# Properties predicted by machine learning for real and hypothetical materials (not first-principles results)

We ran ML-r²SCAN on Nb₃Ba₂KO₁₀ (P321) and found that its mean linear thermal expansion at 300 K is 12.6 ppm/K.
We ran ML-r2SCAN, quasi-harmonic to first order on Si₃N₄ (P6₃/m) and found that its mean linear thermal expansion at 300 K by r2SCAN is 0.9 10⁻⁶/K.
When RaCa7W8O32 (P-4) is calculated with ML-r2SCAN, quasi-harmonic to first order, the mean linear thermal expansion at 300 K by r2SCAN is 13.2 10⁻⁶/K.
When spinel MgIn₂S₄ is calculated with ML-r2SCAN+rVV10, quasi-harmonic to first order, the mean linear thermal expansion at 300 K by r2SCAN is 7.6 10⁻⁶/K.
We ran ML-r²SCAN on Nb₃N₅ (P2₁/c) and found that its mean linear thermal expansion at 300 K is 5.4 ppm/K.
When Co₆Si₂Fe (P4/mmm) is calculated with ML-r2SCAN, quasi-harmonic to first order, the mean linear thermal expansion at 300 K by r2SCAN is 10.3 10⁻⁶/K.
When CuHgIn₂ (F222) is calculated with ML-r2SCAN, quasi-harmonic to first order, the mean linear thermal expansion at 300 K by r2SCAN is 23.8 10⁻⁶/K.
When Al₂WTi₅ (I4/mmm) is calculated with ML-r2SCAN, quasi-harmonic to first order, the mean linear thermal expansion at 300 K by r2SCAN is 7.5 10⁻⁶/K.
When Ga₂PoS₄ (I4/m) is calculated with ML-r²SCAN, the mean linear thermal expansion at 300 K is 12.6 ppm/K.
When ordered Y₂Hf₀.₇₅Ti₀.₂₅N₂ (P4/mmm) is calculated with ML-r2SCAN, quasi-harmonic to first order, the mean linear thermal expansion at 300 K by r2SCAN is 7.2 10⁻⁶/K.
When PdCdF₄ (I4/mcm) is calculated with ML-r2SCAN, quasi-harmonic to first order, the mean linear thermal expansion at 300 K by r2SCAN is 12.5 10⁻⁶/K.
We ran ML-r²SCAN on TcReTi₃Te₃ (P4/nmm) and found that its mean linear thermal expansion at 300 K is 11.6 ppm/K.
We ran ML-r²SCAN on AgNO₃ (C2) and found that its mean linear thermal expansion at 300 K is 23.7 ppm/K.
We ran ML-r2SCAN, quasi-harmonic to first order on PdTl (P213) and found that its mean linear thermal expansion at 300 K by r2SCAN is 20.8 10⁻⁶/K.
When Al₃ScAs₄ (Cm) is calculated with ML-r2SCAN, quasi-harmonic to first order, the mean linear thermal expansion at 300 K by r2SCAN is 4.4 10⁻⁶/K.
When Ge₁₅RuTe₈Se₈ (P1) is calculated with ML-r2SCAN+rVV10, quasi-harmonic to first order, the mean linear thermal expansion at 300 K by r2SCAN is 11.7 10⁻⁶/K.
When AgPt₅ (F-43m) is calculated with ML-r2SCAN, quasi-harmonic to first order, the mean linear thermal expansion at 300 K by r2SCAN is 10.1 10⁻⁶/K.
We ran ML-r2SCAN, quasi-harmonic to first order on Ti₄C₃P (R-3m) and found that its mean linear thermal expansion at 300 K by r2SCAN is 6.9 10⁻⁶/K.
We ran ML-r²SCAN on MgAg₂GeS₄ (I-4) and found that its mean linear thermal expansion at 300 K is 6.2 ppm/K.
We ran ML-r²SCAN on Sr2Nb3Tl3S12 (P6322) and found that its mean linear thermal expansion at 300 K is 18.4 ppm/K.
We ran ML-r2SCAN, quasi-harmonic to first order on AlSrGe (P-6m2) and found that its mean linear thermal expansion at 300 K by r2SCAN is 15.7 10⁻⁶/K.
We ran ML-r2SCAN, quasi-harmonic to first order on NaK₃P₃N₉ (I4/mcm) and found that its mean linear thermal expansion at 300 K by r2SCAN is 16.3 10⁻⁶/K.
When C₁₁H₁₂F₃NO₂ (C2/c) is calculated with ML-r2SCAN, quasi-harmonic to first order, the mean linear thermal expansion at 300 K by r2SCAN is 23.7 10⁻⁶/K.
We ran ML-r2SCAN+rVV10 on ordered BeSe₀.₇₅S₀.₂₅ (Pmn2₁) and found that its mean linear thermal expansion at 300 K is 7.5 ppm/K.
We ran ML-r2SCAN, quasi-harmonic to first order on AgZn₃VCa (F-43m) and found that its mean linear thermal expansion at 300 K by r2SCAN is 19.5 10⁻⁶/K.
When Ti₂ZrS₆ (P-31m) is calculated with ML-r2SCAN+rVV10, quasi-harmonic to first order, the mean linear thermal expansion at 300 K by r2SCAN is 17.1 10⁻⁶/K.
We ran ML-r2SCAN, quasi-harmonic to first order on AuYS₂ (R-3m) and found that its mean linear thermal expansion at 300 K by r2SCAN is 4.1 10⁻⁶/K.
When BaB₂Cl₈ (C2/m) is calculated with ML-r²SCAN, the mean linear thermal expansion at 300 K is 31.9 ppm/K.
We ran ML-r2SCAN, quasi-harmonic to first order on YLa₄Ac₃Te₉Se₃ (P-1) and found that its mean linear thermal expansion at 300 K by r2SCAN is 11.1 10⁻⁶/K.
We ran ML-r²SCAN on Al9Zn6Mo3S4 (Pc) and found that its mean linear thermal expansion at 300 K is 11.7 ppm/K.
When YN (Fm-3m) is calculated with ML-r2SCAN, quasi-harmonic to first order, the mean linear thermal expansion at 300 K by r2SCAN is 8.7 10⁻⁶/K.
When Sn₂AgAs₃ (Cc) is calculated with ML-r²SCAN, the mean linear thermal expansion at 300 K is 6.3 ppm/K.